Estimated by a model fitted to DFT

compound; space group; system; method; remark; result
rutile SnO2; -; Zr at a site normally held by Sn adjacent to Mg on the Sn sublattice; ML-estimated HSE06; shallow levels aren't counted; location of ε(-1/-2) above the valence band edge 1.42 eV
bixbyite Y2O3; -; I occupying one O site and substitutional Ta on the Y site on neighbouring sites; ML-HSE06; shallow levels aren't counted; transition level for +3/+2 relative to the VBM 3.91 eV
beta-Ga2O3; -; La on Ga's site next to a vacancy of O; ML-predicted HSE06; shallow levels aren't counted; ε(+2/0) − E_V 3.02 eV
α-Al2O3; -; P substituting for Al as a nearest neighbour of C at a site normally held by O; estimated HSE06; shallow levels aren't counted; +8/+6 charge-state transition energy above the VBM 0.41 eV
wurtzite AlN; P63mc; nearest-neighbor pair of In substituting for Al and C in place of one N atom; ML-estimated HSE06; shallow levels aren't counted; transition level for +5/+4 relative to the VBM 0.15 eV
SiGe, ordered as zinc blende (the real alloy is random); -; interstitial F next to interstitial N; ML-estimated HSE06; shallow levels aren't counted; energy of the 0/-2 transition above the valence band top 0.98 eV
diamond; -; first-neighbour pair formed by a single Be atom replacing C and the Bi_C substitutional defect; ML-HSE06; shallow levels aren't counted; 0/-1 charge-state transition energy above the VBM 2.68 eV
zinc-blende GaSb; -; empty Sb lattice site paired with an interstitial F atom at nearest-neighbour distance; ML-estimated HSE06; shallow levels aren't counted; ε(0/-2) referenced to the valence band edge 0.67 eV